Rough figures, taken from calculations and perturbed at random.

In the case of sample 3 of the Si/amorphous Ti0.50Si0.50 junction with Si replaced by Sb at site 4 of the film (neighbour shell of 7 Ti and 3 Si), the bulk-to-site segregation energy from approximate r2SCAN (VASP, relaxed) is 0.49 eV.
Approximate r2SCAN with HSE06 band edges p-type SBH for the Ni3Ru/HfSiO4 interface (remark: a learned potential made the glass; doubtful): about 4.3 eV.
For the Sb2S3(100)/V2Se9(110) interface, the approximate r2SCAN+rVV10 with HSE06 band edges valence-band edge of Sb2S3 above that of V2Se9 is -0.1 eV.
For reference, the approximate HSE06 hybrid DFT energy of segregation from the silicon interior to the interface for P in place of Ge or Si at the interface of Si0.5Ge0.5 on Si(001) (1.69×10¹⁴ per cm²) (remark: the alloy is an ordered stand-in) is about 0.1 eV.
The value we adopt for the approximate r2SCAN meta-GGA energy of segregation from the silicon interior to the interface of interstitial Cu at the Si/Si0.75Ge0.25(001) interface (at a coverage of 0.83 × 10¹⁴ atoms cm⁻²) (remark: the alloy is an ordered stand-in) is 0.01 eV.
With approximate r2SCAN (VASP, on a learned potential's structure, coarse mesh), the GB segregation energy E_seg per defect for the Ir Σ19(331) GB with P_i at site 1 is -2.2 eV.
The approximate HSE06 with spin–orbit coupling result for the valence-band edge of Al0.5Ga0.5N above that of In0.125Al0.125Ga0.75N of an Al0.5Ga0.5N/In0.125Al0.125Ga0.75N heterostructure (substrate: GaN(0001)) (remark: this method failed a lab check: barrier for holes) is about -0.30 eV.
What does approximate HSE06 with spin–orbit coupling give for the electron SBH shift of Al for Ge in plane 5 (site 3, with 3 Ge and 1 Si as neighbours) at a contact of amorphous Ti0.50(Si,Ge)0.50 on Si0.5Ge0.5, sample 9? 0.8 eV.
Going by approximate HSE06 hybrid DFT, the metastable Ec − ε(4+/3+) for C on O's site next to interstitial H in alpha-Al2O3 (R-3c) should be 7.51 eV.
